compound, space group, theory, remark, highest zone-center phonon [cm-1]
monoclinic PdSn2, No. 15, ML-r2SCAN, without LO-TO splitting, 163